crystal, space group, theory, remark, result
Ba0.5Ca0.5ZrO3/La0.5Bi0.5Lu0.5Y0.5O3 heterostructure grown on La0.5Bi0.5In0.5Y0.5O3(001), -, an ML model of a dielectric-dependent hybrid with spin–orbit coupling, this method failed a lab check, barrier height for electrons going from the first layer to the second layer -0.23 eV
amorphous Hf68Ta25Zr7 oxide, -, ML-r2SCAN meta-GGA, a learned potential made the glass, ε_s 19.5
Rb2KPu3O12, "R-3m, #166", ML-r2SCAN+U, -, shear modulus 23.2 GPa
C10H18Bi2NiO8, "P21/c, #14", ML-r2SCAN+rVV10, -, effective mass of electrons 5.2 m_e